Crystal  Symmetry  Functional  Bandgap (r2SCAN, SOC included) [eV]
tetragonal IrCaSr2O6  #118  ML-r²SCAN with spin–orbit coupling  0.74
rhombohedral SrNa4N2  #166  ML-r²SCAN with spin–orbit coupling  0.72
orthorhombic Sn2OIF  #37  ML-r²SCAN with spin–orbit coupling  2.04
monoclinic ordered AgBiTe1.5S0.5  #11  ML-r²SCAN with spin–orbit coupling  0.14
monoclinic Al2K8O7  #14  ML-r²SCAN with spin–orbit coupling  2.99
Li4SO5  C2/c  ML-r²SCAN with spin–orbit coupling  5.87
ZnGaB2TeF9  P4bm  ML-r²SCAN with spin–orbit coupling  3.29
monoclinic GaAt3  #12  ML-r²SCAN with spin–orbit coupling  0.55
orthorhombic ScK3As2  #72  ML-r²SCAN with spin–orbit coupling  1.38
PbThF6  P2/c  ML-r²SCAN with spin–orbit coupling  5.31
tetragonal AlLi2NaN2  #139  ML-r²SCAN with spin–orbit coupling  3.12
orthorhombic MgCs2PO4  #70  ML-r²SCAN with spin–orbit coupling  3.14
Se11H17Cl3O4  P21  ML-r²SCAN with spin–orbit coupling  1.90
Tl2SrBe2F8  R-3m  ML-r²SCAN with spin–orbit coupling  5.09
rhombohedral Cs2SiAs2O8  #148  ML-r²SCAN with spin–orbit coupling  4.44
orthorhombic MgSr2As2  #36  ML-r²SCAN with spin–orbit coupling  1.55
monoclinic Si6H4BrNO2Pb  #15  ML-r²SCAN with spin–orbit coupling  2.10
Zn4Se3S  Cmmm  ML-r²SCAN with spin–orbit coupling  0.90
monoclinic GaCaLiN2  #14  ML-r²SCAN with spin–orbit coupling  2.92
C8H5LiO4  P21/c  ML-r²SCAN with spin–orbit coupling  2.55
Rb3PSe4  Pmn21  ML-r²SCAN with spin–orbit coupling  2.08
tetragonal Ti4Mg3BaO12  #88  ML-r²SCAN with spin–orbit coupling  3.39
triclinic C18H20Cl6N2O2Co  #2  ML-r²SCAN with spin–orbit coupling  1.77
GaAl3Te4  P3m1  ML-r²SCAN with spin–orbit coupling  0.86
tetragonal MgAg2GeTe4  #121  ML-r²SCAN with spin–orbit coupling  0.22
orthorhombic Tc2Co3V3Fr8O22  #30  ML-r²SCAN with spin–orbit coupling  0.82
rhombohedral Ga2MgAs2O7  #155  ML-r²SCAN with spin–orbit coupling  4.32
monoclinic Rb2H6TeO6Cl2  #14  ML-r²SCAN with spin–orbit coupling  4.27
orthorhombic PdHgMgO4  #74  ML-r²SCAN with spin–orbit coupling  0.74
monoclinic MnSiAg2P3O8  #14  ML-r²SCAN with spin–orbit coupling  2.07
alpha-AlCuCl4  -  ML-r²SCAN with spin–orbit coupling  3.12
Cs3SrSn2F9  P-3m1  ML-r²SCAN with spin–orbit coupling  3.45